Neural-network predictions

PtSn2(111)/Ba2HfS4(001) interface by ML-r²SCAN+rVV10 with HSE06 band edges (remark: this method failed a lab check) → electron barrier -0.19 eV
P63/mmc Tl(10-10) on P-4m2 AlInP2(001) [zincblende (100)] by ML-r²SCAN+rVV10 with HSE06 band edges (remark: this method failed a lab check) → electron barrier 1.33 eV
Sn(110)/CaO(100) interface by ML-r²SCAN+rVV10 with HSE06 band edges (remark: this method failed a lab check) → electron barrier 2.63 eV
NbC(100)/Ag2BaSnSe4(010) interface by ML-r²SCAN+rVV10 with HSE06 band edges (remark: this method failed a lab check) → electron barrier 0.36 eV
Yb(100)/In2Si2O7(110) interface by ML-r²SCAN+rVV10 with HSE06 band edges (remark: this method failed a lab check) → electron barrier 0.21 eV
PtSe2(0001)/ZnRh2O4(111) interface by ML-r²SCAN+rVV10 with HSE06 band edges (remark: this method failed a lab check) → electron barrier 1.75 eV
P63/mmc Ti(0001) on P-4m2 Ga2AsP(100) [zincblende (110)] by ML-r²SCAN+rVV10 with HSE06 band edges (remark: this method failed a lab check) → electron barrier 0.83 eV
IrSi(010)/Cu2CdSnS4(001) interface by ML-r²SCAN+rVV10 with HSE06 band edges (remark: this method failed a lab check) → electron barrier 0.18 eV